Estimates, from a fitted model

Sb0.48Cr1.52Te3 is known to have a room-temperature ML-estimated work function of 4.64 eV.